Machine-learning estimates, not calculations

polar orthorhombic HfO2, complex of Ni on the Hf site and a H interstitial | ML-HSE06 (remark: shallow levels aren't counted) | E(-3/-4) − E_VBM 5.17 eV
4H-SiC (space group P63mc), F on Si's site next to vanadium (V, which isn't a vacancy) on Si's site | ML-hybrid DFT (HSE06) (remark: shallow levels aren't counted) | (1+/0) CTL above the VBM 1.54 eV
α-Al2O3 (space group R-3c), nearest-neighbor pair of lithium on the aluminum site and substitutional carbon on the aluminum sublattice | estimated HSE06 (remark: shallow levels aren't counted) | transition level above valence band (-1/-2) 5.78 eV